ML estimates (not first-principles results)

With ML-r2SCAN+U, we obtain for Ca4NiSb2Mo2O14 (P-1) a G of 56 GPa.